1. AlP/Al0.625Ga0.375As0.8125Sb0.1875, strained to GaAs (001): ML-HSE06 with spin–orbit coupling (remark: this method failed a lab check) E_c(second layer) - E_c(first layer) 0.59 eV
2. InAs0.875Sb0.125/Al0.1875Ga0.8125As0.125Sb0.875, strained to GaSb (001): ML-HSE06 with spin–orbit coupling (remark: this method failed a lab check) E_c(second layer) - E_c(first layer) 0.88 eV
3. In0.25Ga0.75As/In0.6875Ga0.3125P, strained to GaAs0.75P0.25 (001): ML-HSE06 with spin–orbit coupling (remark: this method failed a lab check) E_c(second layer) - E_c(first layer) 0.20 eV
4. In0.3125Ga0.6875As0.5625Sb0.4375/InP on GaAs(001): ML-HSE06 with spin–orbit coupling (remark: this method failed a lab check) E_c(second layer) - E_c(first layer) -0.09 eV
5. ZnS0.4375Te0.5625/In0.0625Al0.1875Ga0.75As0.875Sb0.125, strained to Zn0.75Cd0.25Se (001): ML-HSE06 with spin–orbit coupling (remark: this method failed a lab check) E_c(second layer) - E_c(first layer) -0.44 eV
6. Si0.59375Ge0.40625/In0.375Al0.625As, strained to InP (001): ML-HSE06 with spin–orbit coupling (remark: this method failed a lab check) E_c(second layer) - E_c(first layer) 0.65 eV
7. In0.125Ga0.875P/Al0.6875Ga0.3125P on MgS(110): ML-HSE06 with spin–orbit coupling (remark: this method failed a lab check) E_c(second layer) - E_c(first layer) -0.22 eV
8. Ge/Si0.40625Ge0.59375 on Si0.25Ge0.75(110): ML-HSE06 with spin–orbit coupling (remark: this method failed a lab check) E_c(second layer) - E_c(first layer) -0.07 eV
9. Ge0.875Sn0.125/Si0.65625Ge0.34375, strained to GaAs (110): ML-HSE06 with spin–orbit coupling (remark: this method failed a lab check) E_c(second layer) - E_c(first layer) -0.03 eV
10. AlAs0.0625Sb0.9375/Al0.9375Ga0.0625As0.5625Sb0.4375 on InP(001): ML-HSE06 with spin–orbit coupling (remark: this method failed a lab check) E_c(second layer) - E_c(first layer) -0.02 eV
11. In0.125Al0.75Ga0.125Sb/In0.8125Ga0.1875As0.4375Sb0.5625, strained to InAs (001): ML-HSE06 with spin–orbit coupling (remark: this method failed a lab check) E_c(second layer) - E_c(first layer) -1.01 eV
12. GaSb/In0.8125Al0.1875As0.125P0.5625Sb0.3125, strained to AlAs0.625Sb0.375 (001): ML-HSE06 with spin–orbit coupling (remark: this method failed a lab check) E_c(second layer) - E_c(first layer) -0.40 eV
13. Si0.15625Ge0.84375/Hg0.0625Zn0.9375Se0.875Te0.125, strained to GaAs (001): ML-HSE06 with spin–orbit coupling (remark: this method failed a lab check) E_c(second layer) - E_c(first layer) -0.05 eV
14. Zn0.9375Cd0.0625S0.375Se0.625/Hg0.25Zn0.5Cd0.25S, strained to Ge (110): ML-HSE06 with spin–orbit coupling (remark: this method failed a lab check) E_c(second layer) - E_c(first layer) -0.64 eV
15. Al0.125Ga0.875As0.375Sb0.625/In0.9375Ga0.0625P on GaAs(001): ML-HSE06 with spin–orbit coupling (remark: this method failed a lab check) E_c(second layer) - E_c(first layer) -0.37 eV
16. InAs/Hg0.5Cd0.5Se0.625Te0.375, strained to ZnSe0.3125Te0.6875 (110): ML-HSE06 with spin–orbit coupling (remark: this method failed a lab check) E_c(second layer) - E_c(first layer) -0.02 eV
17. Hg0.5625Mg0.4375Te/Cd0.25Mg0.75Se0.25Te0.75, strained to Hg0.1875Zn0.25Cd0.4375Mg0.125Te (001): ML-HSE06 with spin–orbit coupling (remark: this method failed a lab check) E_c(second layer) - E_c(first layer) 0.78 eV
18. Al0.875Ga0.125As0.875P0.125/Al0.1875Ga0.8125P, strained to GaP (001): ML-HSE06 with spin–orbit coupling (remark: this method failed a lab check) E_c(second layer) - E_c(first layer) 0.37 eV
19. Si0.15625Ge0.84375/Si0.625Ge0.375, strained to Si0.1875Ge0.8125 (001): ML-HSE06 with spin–orbit coupling (remark: this method failed a lab check) E_c(second layer) - E_c(first layer) -0.46 eV
20. AlAs0.1875P0.8125/In0.8125Al0.1875As on InP(001): ML-HSE06 with spin–orbit coupling (remark: this method failed a lab check) E_c(second layer) - E_c(first layer) -0.19 eV
21. In0.375Ga0.625As/In0.125Al0.875As, strained to GaAs (001): ML-HSE06 with spin–orbit coupling (remark: this method failed a lab check) E_c(second layer) - E_c(first layer) 0.49 eV
22. In0.0625Al0.5625Ga0.375Sb/CdS0.75Te0.25, strained to In0.9375Ga0.0625P (001): ML-HSE06 with spin–orbit coupling (remark: this method failed a lab check) E_c(second layer) - E_c(first layer) -0.89 eV
23. In0.75Ga0.25As0.4375P0.5625/In0.0625Al0.9375P, strained to GaP (001): ML-HSE06 with spin–orbit coupling (remark: this method failed a lab check) E_c(second layer) - E_c(first layer) 0.01 eV
24. AlAs0.5625P0.4375/Si0.65625Ge0.25In0.09375, strained to Ge (110): ML-HSE06 with spin–orbit coupling (remark: this method failed a lab check) E_c(second layer) - E_c(first layer) -0.12 eV
25. In0.1875Ga0.8125As/In0.375Al0.4375Ga0.1875P, strained to GaAs (001): ML-HSE06 with spin–orbit coupling (remark: this method failed a lab check) E_c(second layer) - E_c(first layer) 0.32 eV
26. In0.875Al0.125As/Al0.625Ga0.375As0.5Sb0.5, strained to Al0.625Ga0.375As (001): ML-HSE06 with spin–orbit coupling (remark: this method failed a lab check) E_c(second layer) - E_c(first layer) 0.68 eV
27. GaAs0.5625Sb0.4375/GaAs on GaAs0.5625P0.4375(001): ML-HSE06 with spin–orbit coupling (remark: this method failed a lab check) E_c(second layer) - E_c(first layer) -0.04 eV
28. AlAs0.5625P0.4375/AlP, strained to GaP (001): ML-HSE06 with spin–orbit coupling (remark: this method failed a lab check) E_c(second layer) - E_c(first layer) -0.06 eV
29. In0.3125Ga0.6875As/InAs0.75Sb0.25, strained to InP (001): ML-HSE06 with spin–orbit coupling (remark: this method failed a lab check) E_c(second layer) - E_c(first layer) -0.13 eV
30. GaAs0.3125Sb0.6875/Hg0.25Zn0.375Mg0.375S0.4375Se0.5625, strained to InP (110): ML-HSE06 with spin–orbit coupling (remark: this method failed a lab check) E_c(second layer) - E_c(first layer) -0.44 eV
31. Al/Si0.9375Ge0.0625, strained to GaAs (001): ML-HSE06 with spin–orbit coupling (remark: this method failed a lab check) E_c(second layer) - E_c(first layer) -0.34 eV
32. Cd0.0625Mg0.9375Te/Al0.1875Ga0.8125Sb, strained to CdTe (001): ML-HSE06 with spin–orbit coupling (remark: this method failed a lab check) E_c(second layer) - E_c(first layer) -1.02 eV